Machine-learning estimates, not calculations

{"compound": "Pm-3m VIr3(100) on Pm-3m YPt3(100)", "method": "ML-predicted r²SCAN+rVV10", "work of separation [J/m²]": 5.62}
{"compound": "I4/mmm Ba4As2O(001) on Fm-3m SrCl2(110)", "method": "ML-predicted r²SCAN+rVV10", "work of separation [J/m²]": 0.38}